Mg(101̄0)–1L-PbI₂ interface / ML-r2SCAN+rVV10 with HSE06 band edges (remark: this method failed a lab check) / E_c − E_F at the interface -0.4 eV
Sb(011̄2)–1L-BiOBr interface / ML-r2SCAN+rVV10 with HSE06 band edges (remark: this method failed a lab check) / E_c − E_F at the interface -0.3 eV
Ag(100)–1L-Bi₂Te₃ interface / ML-r2SCAN+rVV10 with HSE06 band edges (remark: this method failed a lab check) / E_c − E_F at the interface -0.8 eV
monolayer α-In2Se3 (tetrahedral In down) on Cd(10-10) / ML-r2SCAN+rVV10 with HSE06 band edges (remark: this method failed a lab check) / E_c − E_F at the interface 0.2 eV